Crystal  Symmetry  Method  Result
Si₁₂Sc₁₃O₂₄N₁₃  P-6  ML-DD-r2SCANH  excess of the least direct gap over the band gap by DD-r2SCANH 0.044 eV
Zn₅CuPt₄  P4/mmm  ML-r²SCAN  states at Fermi level with spin-orbit coupling 0.226 per eV per atom